Task: estimate the ML-r²SCAN result for a-La2O3-Al2O3-SiO2-Ta2O5 (molar ratio 25:21.8:38.7:14.5) (remark: a learned potential made the glass).
Answer: energy of formation (E_form) -3.28 eV per atom

Task: estimate the ML-r2SCAN+D3 result for amorphous Te26As15Se59 (remark: a learned potential made the glass).
Answer: energy of formation (E_form) 0.04 eV per atom

Q: What does ML-r²SCAN give for a-Si0.76Al0.15La0.09O0.94N0.63 (remark: a learned potential made the glass)?
A: The energy of formation (E_form) is -2.21 eV per atom.

Q: What does ML-r²SCAN give for amorphous La2O3-doped Al2O3 (18 mol% La2O3) (remark: a learned potential made the glass)?
A: The energy of formation (E_form) is -3.25 eV per atom.

Q: What does ML-r²SCAN give for amorphous Mg64C36 oxynitride with 20% N (remark: a learned potential made the glass)?
A: The energy of formation (E_form) is -2.42 eV per atom.

Task: estimate the ML-r2SCAN+D3 result for a-Te49Ge20S16Se15 (remark: a learned potential made the glass).
Answer: energy of formation (E_form) -0.03 eV per atom

Q: What does ML-r²SCAN give for amorphous Si68Sc32 oxynitride with 32% N (remark: a learned potential made the glass)?
A: The energy of formation (E_form) is -2.49 eV per atom.

Task: estimate the ML-r²SCAN result for a-Si0.4Sc0.4Ti0.2O1.29N0.34 (remark: a learned potential made the glass).
Answer: energy of formation (E_form) -2.80 eV per atom

Q: What does ML-r²SCAN give for a-Si0.61Y0.19Ti0.13Sc0.07O1.73N0.09 (remark: a learned potential made the glass)?
A: The energy of formation (E_form) is -3.05 eV per atom.

Q: What does ML-r²SCAN give for amorphous As76Al24 oxynitride with 40% N (remark: a learned potential made the glass)?
A: The energy of formation (E_form) is -1.48 eV per atom.

Task: estimate the ML-r2SCAN+D3 result for a-Se74Ge16As10 (remark: a learned potential made the glass).
Answer: energy of formation (E_form) -0.08 eV per atom

Task: estimate the ML-r2SCAN+D3 result for a-Se46Ga33Ge21 (remark: a learned potential made the glass).
Answer: energy of formation (E_form) -0.41 eV per atom